These calculated values have been blurred a little, so none is exact.

The approximate r2SCAN+rVV10 with HSE06 band edges prediction for the electron barrier height of monolayer WSe2 on Ti(10-10) (remark: the sheet didn't stay whole; this method failed a lab check: a barrier's change between two contacts, against spectra) is about 1.0 eV.
Approximate HSE predicts the metastable double acceptor level (1−/2−) above Ev for Sc vacancy in cubic Sc2O3 (Ia-3) to be about 1.8 eV.
The approximate r²SCAN functional places the activation barrier for 3D migration (upper bound) for vacancy-mediated magnesium diffusion on the gallium sublattice in gallia (C2/m, no. 12, β-phase, net charge -4) (remark: The guest and the vacancy have formal charges of one sign, so they may repel, and be kept together only by the definition) at 2.77 eV.
Within approximate HSE, the donor level (1+/0) below Ec for a substitutional magnesium dopant complexed with a substitutional germanium dopant (Mg_C–Ge_C) in carbon (Fd-3m, no. 227) comes to 4.99 eV.
System: YSi on Si(110), with segregated Se (remark: this method failed its lab check); functional: approximate r2SCAN with HSE06 band edges; hole barrier height: 0.80 eV.
Within the approximate r2SCAN with HSE06 band edges approximation, the hole barrier height for the silicon (100)–nickel monosilicide interface, with interfacial H (remark: this method failed its lab check) takes the value about 0.45 eV.
Going by approximate r²SCAN, the interface segregation energy E_seg with respect to bulk Ge for Sb substituting for Ge at the interface between GaAs and the Ge(001) substrate (impurity sheet density 1.55×10¹⁴ cm⁻²) should be -0.15 eV.
